# ML estimates for known or invented materials (not calculations)

With an ML model of the study of adsorption in HSE06+D4 (starting from r2SCAN's structures), we obtain for the (031) surface of TaPd2Cu in Pmmn a Cl* adsorption energy ΔE<sub>ads</sub> (hybrid DFT, HSE06+D4) of -2.1 eV.
With ML-r2SCAN, we obtain for a (110)-oriented surface of tetragonal LaMnPd<sub>6</sub> in P4/mmm an adsorption energy of CO calculated with the r²SCAN functional of -2.0 eV.